Compound	Space group	Case	Functional	Remark	Result
La5CuPd4	P4/mmm	-	ML-DFT-r2SCAN	-	elastic modulus 47.6 GPa
HfNiSn	F-43m	-	ML-DFT-r2SCAN	-	α_e 0.212
CaHo4Mg6Zr	P-6	-	ML-DFT-r2SCAN	probably metallic, and in good metals electrons carry most of the heat	lower limit of lattice thermal conductivity 0.518 W/m·K
Zr3NbSb5	Cm	-	ML-DFT-r2SCAN	-	crystal binding energy relative to isolated atoms 4.66 eV atom⁻¹
Hf2Pb4S7O	Cm	at T = 300 K	ML-r²SCAN+rVV10	-	4ph percentage of the scattering rate of heat-carrying modes 20.0
PbFCl-type LaSF (001) on Nowotny–Juza LiZnP (110)	-	-	ML-r²SCAN+rVV10	-	dipole-induced potential shift at the interface 0.39 eV
Ba4In3	I4/mmm	-	ML-DFT-r2SCAN	-	plasmonic figure of merit −ε′/ε″ at 633 nm 0.48
Mg3Nb6V9Co2Ru14	I4/mmm	-	ML-DFT-r2SCAN	-	reflectivity at 450 nm 61.9 %
Ti3IrO8	Pmmm	-	ML-DFT-r2SCAN	-	elastic constant C13 177 GPa
Be2Co2SiNi4As7	Pmm2	-	ML-DFT-r2SCAN	-	electronic density of states at the Fermi level N(E_F) 0.313 per eV per atom
Sc2MgInN	Amm2	-	ML-DFT-r2SCAN	probably metallic, and in good metals electrons carry most of the heat	lower limit of lattice thermal conductivity 1.16 W/m·K
Zr6Cd7	Pbam	-	ML-DFT-r2SCAN	-	interband contribution to ε_2 at 1.5 eV 26.6